Q: What does ML-r2SCAN+rVV10 give for the (11-28) surface of RbNbTe2 [P-6m2] (from the bulk band edges)?
A: The ionization potential is 3.3 eV.